# Properties predicted by machine learning for known or invented materials

Crystal, Symmetry, Theory, Result
orthorhombic NaPdPaTe3, #63, ML-r²SCAN+rVV10, effective mass of holes 1.24 m0
monoclinic KAgFe2Br8, #12, ML-r²SCAN+U+rVV10, effective mass of holes 4.1 m0
orthorhombic LaCrS3, #62, "ML-r²SCAN, without spin-orbit coupling, averaged at 300 K, over all directions", mean hole effective mass m_h* 0.78 m0
orthorhombic Na5SbS4Br2, #38, ML-r²SCAN+rVV10, effective mass of holes 2.22 m0
Ba2Zr7O16, R-3, ML-r²SCAN+rVV10, effective mass of holes 3.8 m0
cubic Cs2LiEuBr6, #225, ML-r²SCAN+rVV10, effective mass of holes 2.04 m0
monoclinic Rb6Y2US8, #4, ML-r²SCAN+rVV10, effective mass of holes 17.2 m0
orthorhombic Cu2Te3WO14, #61, ML-r2SCAN, effective mass of holes 9.0 m0
Rb2SbBr5, Pnma, ML-r²SCAN+rVV10, effective mass of holes 3.3 m0
rhombohedral Cs2Ba(SeO3)2, #166, ML-r2SCAN, effective mass of holes 6.2 m0
orthorhombic NaZnInAsP, #25, "ML-r²SCAN, without spin-orbit coupling, averaged at 300 K", mean hole effective mass m_h* 0.38 m0
monoclinic MgMnMoS5, #9, ML-r²SCAN+U, effective mass of holes 2.29 m0
rhombohedral CaPtF6, #148, ML-r2SCAN, effective mass of holes 9.4 m0
CsSrP, P4/nmm, ML-r²SCAN+rVV10, effective mass of holes 1.67 m0
B15H10CsNO5, P-3, ML-r²SCAN+rVV10, effective mass of holes 10.7 m0
trigonal NiZrTeO6, #163, ML-r²SCAN+U, effective mass of holes 4.5 m0
cubic GeI2Br2, #216, ML-r²SCAN+rVV10, effective mass of holes 2.02 m0
Ti3W(PO4)6, R3, ML-r²SCAN+U, effective mass of holes 14.6 m0
Zn4V2O9, P21, ML-r2SCAN, effective mass of holes 4.2 m0
monoclinic ZnPdScF7, #14, ML-r2SCAN, effective mass of holes 17.2 m0
triclinic SnGeTe2Se2, #2, ML-r²SCAN+rVV10, effective mass of holes 0.80 m0
TlPbAlF6, Imma, ML-r2SCAN, effective mass of holes 4.8 m0
tetragonal AlO(OH), #87, "ML-r²SCAN, averaged at 300 K, over all directions", mean hole effective mass m_h* 3.18 m0
orthorhombic BeCdSi2Sb4, #18, ML-r²SCAN+rVV10, effective mass of holes 0.256 m0